Machine-learning estimates, not calculations

low quartz (SiO2), F atom occupying an O site next to a Li_i interstitial; surrogate HSE06; complex binding energy for total charge +2: -1.11 eV
monoclinic HfO2 in P21/c, one Cd atom in place of a host Hf atom next to C on the O sublattice; estimated HSE06; complex binding energy for total charge -3: -0.19 eV
Hf0.5Zr0.5O2 in hafnia's polar orthorhombic form, with Hf and Zr in alternate (001) planes, Al_Hf-Zn_Hf pair; ML-estimated HSE06; pair binding energy at total charge +1: 1.19 eV
zinc-blende SiGe in F-43m, Br on Si's site next to P on Ge's site, an ordered alloy; ML-predicted HSE06; neutral-state association energy: 1.25 eV
wurtzite GaN in P63mc, O replacing a N atom next to a Ta atom occupying a Ga site; ML-estimated HSE06; binding energy with pair and constituents neutral: 0.28 eV
bixbyite In2O3, Al on In's site next to S on O's site; ML-predicted HSE06 (remark: shallow levels aren't counted); transition level above valence band (+6/+4): 0.69 eV
rutile SnO2, Y at a site normally held by Sn paired with C at a site normally held by O at nearest-neighbour distance; ML-HSE06; binding energy (positive if they attract) (Fermi level at the valence band's top): 2.59 eV
rhombohedral LaAlO3, Si substituting for O beside Cu on the Al site; ML-estimated HSE06 (remark: shallow levels aren't counted); location of ε(-3/-4) above the valence band edge: 4.23 eV
α-Al2O3, nearest-neighbour pair of a single Al vacancy and substitutional Li on the Al site; estimated HSE06 (remark: shallow levels aren't counted); thermodynamic charge transition level (-2/-3) from the valence band: 2.15 eV
InGaZnO4 in P2/m, B_In-Li_Zn complex, an ordered alloy; surrogate HSE06; binding energy when E_F lies at the valence band's top: 0.44 eV
Y2O3 in Ia-3, Nb migration by the interstitial mechanism, bixbyite, charge +2; ML-estimated HSE06; migration barrier: 2.33 eV
zinc-blende BAs, Cl substituting for As next to Ni in place of one B atom; surrogate HSE06; complex binding energy with E_F at the conduction band's bottom: 1.14 eV